Approximate values from a learned model (not calculations):

With ML-PBEsol+U, we obtain for La<sub>4</sub>In<sub>4</sub>O<sub>11</sub> [P1] an ε<sub>∞</sub> of 5.84.
With ML-r2SCANh, we obtain for Zr15SnO32 [P1] an ε<sub>∞</sub> of 4.62.
Calculations on KNiBe<sub>2</sub>(BO<sub>3</sub>)<sub>2</sub>F [P-31c] with ML-DFT (r2SCAN) yield an ε<sub>∞</sub> of 2.83.
Calculations on Pa<sub>2</sub>VCrTeO<sub>12</sub> [C2/m] with ML-hybrid DFT (HSE06) yield an ε<sub>∞</sub> of 4.35.
Calculations on KUS3 [P63/mmc] with ML-DFT (r2SCAN) yield an ε<sub>∞</sub> of 6.66.
With ML-PBEsol+U, we obtain for MgNiAs<sub>2</sub>O<sub>7</sub> [C2] an ε<sub>∞</sub> of 3.59.
Calculations on FeGaO<sub>3</sub> [Cc] with ML-HSE06, on the structure from r2SCAN+U yield an ε<sub>∞</sub> of 4.03.
Calculations on YAlSe<sub>3</sub> [Ama2] with ML-hybrid DFT (HSE06) yield an ε<sub>∞</sub> of 5.06.
Calculations on Co3CrV4O16 [P2/m] with ML-HSE06, on the structure from r2SCAN+U yield an electronic contribution to the relative permittivity at the HSE06 level of 4.80.
With ML-DFT (r2SCAN), we obtain for La2Zr2S5Se2 [Cmc21] an ε<sub>∞</sub> of 8.6.
Calculations on Mg<sub>3</sub>B<sub>2</sub>H<sub>2</sub>Se<sub>2</sub>O<sub>11</sub> [Pbcn] with ML-DFT (r2SCAN) yield an ε<sub>∞</sub> of 2.82.
With ML-DFT (r2SCAN), we obtain for Ba3SrTh3ZrO12 [I4/mcm] an ε<sub>∞</sub> of 4.17.